Estimated by a model fitted to DFT

Q: What does surrogate r2SCAN give for the 0 state of C(i) in zinc-blende CdTe?
A: The migration barrier is 0.72 eV.

Q: What does ML-HSE06 give for a complex of a N_O substitution and a Te_O substitution in Cu2O (space group Pn-3m)?
A: The defect-pair binding energy for N_O(-1) + Te_O(0) → N_O–Te_O(-1) is 0.1 eV.

Q: What does ML-estimated r2SCAN give for the +1 state of N(F) diffusing via V(F) in fluorite CaF2?
A: The hopping barrier for long-range diffusion is 1.34 eV.

Q: What does ML-estimated HSE06 give for Cd on Ga's site next to Cl on N's site in wurtzite GaN (space group P63mc)?
A: The charge-conserving binding energy for Cd_Ga(-1) + Cl_N(+2) → Cd_Ga–Cl_N(+1) is 1.36 eV.

Task: estimate the estimated HSE06 result for the 1NN complex of a single Sc atom replacing Si with Bi on the C sublattice in 4H-SiC.
Answer: neutral binding energy 3.15 eV

Q: What does ML-HSE06 give for the nearest-neighbour configuration of a single Sc atom replacing Ge and a single Al atom replacing Ge in rutile GeO2?
A: The binding energy (positive if they attract) (Fermi level at the conduction band's bottom) is -0.41 eV.

Q: What does estimated HSE06 give for Cu at an interstitial site paired with Si substituting for S at nearest-neighbour distance in molybdenite (MoS2) (space group P63/mmc) (remark: shallow levels aren't counted)?
A: The transition level above valence band (+1/0) is 0.2 eV.

Task: estimate the estimated HSE06 result for the La_Ga-Te_As pair in zinc-blende GaAs (space group F-43m).
Answer: binding energy for La_Ga(0) + Te_As(+1) → La_Ga–Te_As(+1) 0.05 eV